Approximate values from a learned model for possibly hypothetical materials (not calculations).

MgCa2PbF8 in R-3m, rhombohedral
functional: ML-r2SCAN meta-GGA
estimated VBM–CBM gap: 5.7 eV

LiSc3O3P in Pm-3m, cubic
functional: ML-DFT (PBEsol)
estimated VBM–CBM gap: 0.0 eV